cubic La$_{2}$BaAs$_{2}$ (F$\bar{4}$3m)
functional: ML-r²SCAN
resistivity at 300 K: 94 μΩ cm

tetragonal AuZr (P4/mmm)
functional: ML-PBEsol
resistivity at 300 K: 21.7 μΩ cm

monoclinic Co$_{5}$Fe$_{7}$Nb$_{6}$Y (C2/m)
functional: ML-r²SCAN
resistivity at 300 K: 114 μΩ cm

tetragonal Mo$_{2}$V$_{5}$Ti (I4/mmm)
functional: ML-PBEsol
resistivity at 300 K: 25.9 μΩ cm

tetragonal Rh$_{3}$Ti$_{4}$ (I4/mmm)
functional: ML-PBEsol
resistivity at 300 K: 29.6 μΩ cm

rhombohedral Sn$_{3}$Mo (R$\bar{3}$)
functional: ML-r²SCAN
resistivity at 300 K: 83 μΩ cm

Nb3Rh (Pm-3n)
functional: ML-PBEsol with spin–orbit coupling
resistivity at 300 K: 36.4 μΩ cm

tetragonal Ni$_{4}$Pd$_{3}$B$_{4}$C$_{3}$ (P4/mmm)
functional: ML-r²SCAN
resistivity at 300 K: 22.8 μΩ cm

Mn5La (P-3m1)
functional: ML-PBEsol
resistivity at 300 K: 157 μΩ cm

cubic PdMn$_{3}$Ta$_{2}$N$_{3}$ (Pm$\bar{3}$m)
functional: ML-r²SCAN
resistivity at 300 K: 51 μΩ cm

monoclinic Li$_{3}$Cu$_{3}$Si$_{2}$Ir$_{4}$ (C2/m)
functional: ML-PBEsol
resistivity at 300 K: 13.9 μΩ cm

orthorhombic Ni$_{5}$O$_{3}$ (Cmmm)
functional: ML-r²SCAN
resistivity at 300 K: 32.9 μΩ cm